Values estimated by a neural network for real and hypothetical materials (not simulated directly).

At the ML-r2SCAN+rVV10 level, a hexagonal WS2(0001)/tetragonal HfSiO4(100) junction (remark: this method failed a lab check) shows a work of separation of 0.33 J m-2. According to ML-r2SCAN+rVV10, a cubic CsPbCl3(100)/monoclinic Ga2O3(100) junction (remark: this method failed a lab check) has a work of separation of 0.48 J m-2.